These calculated values have been blurred a little, so none is exact

At the approximate HSE level, a pair made of a S dopant on an O site and a Ti dopant on a Ga site in β-gallium sesquioxide in C2/m, no. 12 shows a complex binding energy ((S(O)–Ti(Ga)) (q = +1) from S(O) (q = 0) + Ti(Ga) (q = +1), isolated defects minus complex) of -0.14 eV.
At the approximate HSE level, a pair made of an O dopant on a C site and a C-site vacancy in beta-carborundum shows a complex binding energy ((O(C)–V(C)) (q = 0) from O(C) (q = 0) + V(C) (q = 0), isolated defects minus complex) of 1.73 eV.
According to approximate HSE, a pair made of a La dopant on a Hf site and an Y dopant on a Hf site in zircon-type hafnium(IV) silicate (remark: a lower state of La_Hf–Y_Hf(+1) may be missing) has a complex binding energy ((La(Hf)–Y(Hf)) (q = +1) from La(Hf) (q = +1) + Y(Hf) (q = 0), isolated defects minus complex) of 0.48 eV.
According to approximate HSE, a pair made of a B dopant on a Si site and a Si antisite on the N site in beta-trisilicon tetranitride (remark: B_Si–Si_N(0) can rearrange into a lower defect; B_Si–Si_N can rearrange into a lower defect) has a complex binding energy (neutral defects, isolated defects minus complex) of 4.5 eV.
At the approximate HSE level, a pair made of a Sn dopant on a Si site and a Si-site vacancy in low quartz (silicon(IV) oxide) (remark: Sn_Si–v_Si(-2) can rearrange into a lower defect; Sn_Si–v_Si(-2) may not be converged; Sn_Si–v_Si can rearrange into a lower defect; the host may rearrange around v_Si(-2)) shows a complex binding energy ((Sn(Si)–V(Si)) (q = -2) from Sn(Si) (q = 0) + V(Si) (q = -2), isolated defects minus complex) of 2.14 eV.
At the approximate HSE level, a pair made of a C dopant on an Al site and a Si dopant on an Al site in alpha-aluminum(III) oxide in R-3c, no. 167 shows a complex binding energy ((C(Al)–Si(Al)) (q = +1) from C(Al) (q = 0) + Si(Al) (q = +1), isolated defects minus complex) of 1.53 eV.
According to approximate HSE, a pair made of an Al dopant on a Ga site and a H interstitial in wurtzite gallium mononitride in P6_3mc, no. 186 has a complex binding energy (neutral defects, isolated defects minus complex) of 0.02 eV.
At the approximate HSE level, F on O's site next to W on Hf's site in HfZrO4 in Pc (an ordered alloy) (remark: some electrons of F_O–W_Hf(-2) may be the host's own; some electrons of W_Hf(-3) may be the host's own) shows a complex binding energy ((F(O)–W(Hf)) (q = -2) from F(O) (q = +1) + W(Hf) (q = -3), isolated defects minus complex) of 0.71 eV.
According to approximate HSE, a pair made of a Zr dopant on a Hf site and a Cu interstitial in baddeleyite-type hafnium(IV) oxide has a complex binding energy ((Zr(Hf)–Cu(i)) (q = +3) from Zr(Hf) (q = 0) + Cu(i) (q = +3), isolated defects minus complex) of -0.11 eV.
At the approximate HSE level, a vacancy of Si next to interstitial F in diamond cubic Si in Fd-3m shows a complex binding energy ((V(Si)–F(i)) (q = +1) from V(Si) (q = 0) + F(i) (q = +1), isolated defects minus complex) of 2.04 eV.
According to approximate HSE, a pair made of a Ti dopant on an In site and a native O interstitial in c-diindium trioxide has a complex binding energy ((Ti(In)–O(i)) (q = +1) from Ti(In) (q = +1) + O(i) (q = 0), isolated defects minus complex) of 0.4 eV.
According to approximate HSE, a pair made of a Li dopant on an Al site and a N-site vacancy in w-aluminium nitride has a complex binding energy (neutral defects, isolated defects minus complex) of 5.58 eV.
At the approximate HSE level, a pair made of substitutional Si and a H interstitial in diamond-cubic germanium shows a complex binding energy (EF at the CBM, isolated defects minus complex) of 0.13 eV.
According to approximate HSE, a pair made of a F dopant on an O site and a Nb dopant on a Ti site in rutile (titanium(IV) oxide) (remark: sensitive to the host's soft mode) has a complex binding energy ((F(O)–Nb(Ti)) (q = +1) from F(O) (q = 0) + Nb(Ti) (q = +1), isolated defects minus complex) of -0.23 eV.
At the approximate HSE level, B on Mg's site next to Ti on Mg's site in MgO in Fm-3m (remark: B_Mg–Ti_Mg can rearrange into a lower defect) shows a complex binding energy ((B(Mg)–Ti(Mg)) (q = +3) from B(Mg) (q = +1) + Ti(Mg) (q = +2), isolated defects minus complex) of 0.27 eV.
According to approximate HSE, a pair made of an Al dopant on a Sn site and a Sb dopant on a Sn site in rutile tin(IV) oxide has a complex binding energy (neutral defects, isolated defects minus complex) of 2.95 eV.